Estimated by a model fitted to DFT

surrogate HSE06 run on polar orthorhombic HfO2, Li atom at an interstitial site beside Si replacing an O atom (remark: shallow levels aren't counted) finished: (+1/-1) level measured from the valence band maximum = 3.21 eV
surrogate HSE06 run on wurtzite ZnO, Be_Zn-Sn_Zn pair finished: binding energy associated with Be_Zn(0) + Sn_Zn(+1) + e⁻ → Be_Zn–Sn_Zn(0) = 0.2 eV
ML-HSE06 run on α-quartz SiO2, Br on O's site next to interstitial Cr finished: energy lowering upon pairing, Br_O(+1) + Cr_i(+2) → Br_O–Cr_i(+3) = -1.52 eV
ML-estimated HSE06 run on GeO2 (P42/mnm), 0 state of substitutional Fe on the Ge sublattice diffusing with a Ge vacancy, rutile finished: activation energy for migration = 3.02 eV
surrogate HSE06 run on cubic In2O3, first-neighbour pair formed by the Y-on-In substitution and Hf occupying one In site finished: neutral-state association energy = 0.07 eV
estimated HSE06 run on α-Al2O3 (R-3c), As on O's site next to a vacancy of O (remark: shallow levels aren't counted) finished: (0/-1) level measured from the valence band maximum = 4.85 eV
ML-r2SCAN run on BAs (F-43m), Mo_B-V_B pair in charge state -2, zinc-blende finished: hopping barrier for long-range diffusion = 3.6 eV
ML-estimated HSE06 run on rutile SnO2, first-neighbour pair formed by a single Al atom replacing Sn and Ni on the Sn sublattice finished: binding energy (positive if they attract) (Al_Sn(-1) + Ni_Sn(-1) → Al_Sn–Ni_Sn(-2)) = -0.17 eV
estimated HSE06 run on crystalline InGaZnO4, with Ga and Zn ordered in rows, complex of one Ti atom in place of a host Ga atom and the Ta-on-Ga substitution at nearest-neighbour separation finished: E_B (neutral) = -0.45 eV
ML-estimated HSE06 run on silicon, Ca_Si-C_i complex finished: Fermi-level-dependent binding energy at the valence band's top = 1.51 eV
ML-predicted HSE06 run on fluorite CeO2, Zn on Ce's site next to a vacancy of O finished: binding energy of the pair in charge state -1 = 1.01 eV
surrogate HSE06 run on diamond-cubic Ge (Fd-3m), interstitial Cr in the first coordination shell of one Te atom in place of a host Ge atom finished: defect-pair binding energy for Te_Ge(+2) + Cr_i(0) + e⁻ → Te_Ge–Cr_i(+1) = 0.49 eV